Surrogate-model predictions

Crystal	Space group	System	Theory	Remark	Result
α-Al2O3	-	Mg atom at an interstitial site in charge state 0	ML-HSE06	-	migration enthalpy 1.87 eV
α-quartz SiO2	P3221	nearest-neighbour pair of substitutional As on the O site and an extra N atom between lattice sites	ML-predicted HSE06	shallow levels aren't counted	energy of the -1/-2 transition below the conduction band bottom 2.1 eV
monoclinic HfO2	-	complex of one W atom in place of a host Hf atom and one W atom in place of a host Hf atom at nearest-neighbour separation	surrogate HSE06	-	pair binding energy (W_Hf(-1) + W_Hf(-1) → W_Hf–W_Hf(-2)) 0.15 eV
3C-SiC	-	Be_C-P_Si complex	ML-HSE06	-	energy gain upon Be_C(-2) + P_Si(+1) → Be_C–P_Si(-1) 1.97 eV
silicon	-	extra H atom between lattice sites with the Li_i defect as its nearest neighbour	ML-HSE06	-	complex binding energy with E_F at the valence band's top -0.31 eV